Estimated by a model fitted to DFT

compound	space group	case	theory	remark	result
monoclinic HfO2	P21/c	nearest-neighbor pair of a nickel interstitial and substitutional lithium on the hafnium sublattice	ML-estimated HSE06	shallow levels aren't counted	transition level above valence band (+1/0) 1.02 eV
4H-SiC	P63mc	substitutional Be on the C sublattice next to Mg substituting for Si	ML-estimated HSE06	shallow levels aren't counted	transition level above valence band (+1/0) 0.42 eV
Si	-	interstitial Co atoms, q = +2, diamond-cubic	estimated r2SCAN	-	migration barrier 0.62 eV